Surrogate-model predictions

With ML-predicted HSE06, we obtain for mobile interstitial La in charge state +3 in Sc2O3 in Ia-3 (bixbyite) a long-range migration barrier of 2.31 eV.

With surrogate HSE06, we obtain for Ta occupying one Ga site as a nearest neighbour of As at a site normally held by Ga in zinc-blende GaAs in F-43m a binding energy (attraction positive) for As_Ga(0) + Ta_Ga(+1) → As_Ga–Ta_Ga(+1) of 0.33 eV.

With ML-estimated HSE06, we obtain for a missing Hf atom beside a Fe_Zr substitution in Hf0.5Zr0.5O2 in hafnia's polar orthorhombic form, with Hf and Zr in alternate (001) planes a binding energy at E_F = the conduction band's bottom of -1.28 eV.

With surrogate HSE06, we obtain for the C_Hf-Lu_Hf complex in monoclinic HfO2 in P21/c (remark: shallow levels aren't counted) a +2/+1 thermodynamic level (from VBM) of 0.54 eV.

Calculations on Al on B's site next to a vacancy of As in cubic BAs with estimated HSE06 yield a binding energy (positive if they attract) (Al_B(0) + v_As(+1) → Al_B–v_As(+1)) of 1.28 eV.

Calculations on S_int [-2] in CaF2 in Fm-3m (fluorite-type) with ML-r2SCAN yield a kinetic barrier to long-range diffusion of 1.08 eV.

Calculations on Be(Si) diffusing via V(Si) in NiSi2 in Fm-3m (fluorite-type) with ML-estimated r2SCAN yield a rate-limiting migration barrier of 1.52 eV.

Calculations on C replacing an O atom next to a H interstitial in rutile SnO2 with surrogate HSE06 yield a binding energy (positive if they attract) (C_O(+6) + H_i(+1) → C_O–H_i(+7)) of -1.63 eV.

Calculations on mobile interstitial Sb with charge +5 in LiTaO3 in R3c (rhombohedral) with ML-r2SCAN yield an energy barrier for diffusion (excluding formation) of 3.36 eV.

Calculations on Ca in interstitial configuration in charge state +2 in GeO2 in P42/mnm (rutile) with surrogate HSE06 yield a migration barrier of 0.41 eV.

Calculations on Cu migration by the interstitial mechanism in TiO2 in P42/mnm (rutile, charge +3) with ML-r2SCAN yield a hopping barrier for long-range diffusion of 0.47 eV.

Calculations on the Se_P substitutional defect in the first coordination shell of S on the P sublattice in zinc-blende GaP in F-43m with estimated HSE06 yield a pair binding energy for a Fermi level at the conduction band's bottom of -0.23 eV.